Machine-learning estimates (not first-principles results)

ML-DFT (r2SCAN) run on Y2InH (yttrium indium hydride) (P4/nmm) finished: G = 34 GPa
ML-DFT (r2SCAN) run on Sr3Tl3Ge2AsO14 (P321) finished: G = 32 GPa
ML-DFT (r2SCAN) run on Tm5Re2O12 (C2/m) finished: G = 86 GPa
ML-r2SCAN+rVV10 run on Pb3Sn2AsS6 (P-3m1) finished: G = 25 GPa